Surrogate-model predictions

According to ML-predicted r2SCAN+rVV10, a marcasite-type CuSe₂ (101)/tetragonal V₈N (100) junction has a work of separation (WoS) of 4.67 J m⁻².

According to ML-predicted r2SCAN+rVV10, a hexagonal LiPd (101̄0)/monoclinic TiS₃ (001) junction (remark: this method failed a lab check: work of separation) has a work of separation (WoS) of 1.43 J m⁻².

According to ML-predicted r2SCAN+rVV10, a fcc Rh (111)/monoclinic HgCdO₂ (111̄) junction (remark: this method failed a lab check: work of separation) has a work of separation (WoS) of 1.72 J m⁻².

At the ML-predicted r2SCAN+rVV10 level, a rhombohedral MoS₂ (0001)/cubic Ho₂O₃ (110) junction shows a work of separation (WoS) of 0.47 J m⁻².

At the ML-predicted r2SCAN+rVV10 level, the Bi (0001)/antifluorite-type Na₂O (110) interface (remark: this method failed a lab check: a work of adhesion's change between two substrates) shows an interfacial cleavage energy of 0.5 J m⁻².

At the ML-predicted r2SCAN+rVV10 level, a cubic ScPt (110)/cubic AlP (100) junction (remark: this method failed a lab check: work of separation) shows a work of separation (WoS) of 1.98 J m⁻².

According to ML-predicted r2SCAN+rVV10, P-3m1 HfS2(0001) on P63mc AlN(0001)A has a work of separation (WoS) of 1.25 J m⁻².

According to ML-predicted r2SCAN+rVV10, a cubic GaN (110)/cubic SiC₂N₄ (100) junction has a work of separation (WoS) of 1.2 J m⁻².

According to ML-predicted r2SCAN+rVV10, a L12 HfIr₃ (100)/tetragonal Zr₃Ge (100) junction has a work of separation (WoS) of 5.43 J m⁻².

At the ML-predicted r2SCAN+rVV10 level, a rhombohedral KErTe₂ (101̄4)/orthorhombic Ca₃SiO (100) junction shows a work of separation (WoS) of 0.81 J m⁻².

At the ML-predicted r2SCAN+rVV10 level, a L12 CuAu₃ (110)/rhombohedral BaTiO₃ (112̄0) junction (remark: this method failed a lab check: work of separation) shows a work of separation (WoS) of 1.33 J m⁻².

At the ML-predicted r2SCAN+rVV10 level, an orthorhombic W₂C (101)/tetragonal NbP (101) junction shows a work of separation (WoS) of 4.27 J m⁻².

At the ML-predicted r2SCAN+rVV10 level, Pm-3m YMg(110) on Fm-3m ZrC(100) shows a work of separation (WoS) of 2.08 J m⁻².

According to ML-predicted r2SCAN+rVV10, a body-centered tetragonal In (101)/tetragonal CuAlSe₂ (101) junction (remark: this method failed a lab check: work of separation) has a work of separation (WoS) of 0.65 J m⁻².

According to ML-predicted r2SCAN+rVV10, Fddd TiGe2(111) on P-6m2 TaN(11-20) has a work of separation (WoS) of 2.73 J m⁻².

According to ML-predicted r2SCAN+rVV10, P63/mmc RhTe(10-10) on R-3m LiPb(10-11) has a work of separation (WoS) of 1.21 J m⁻².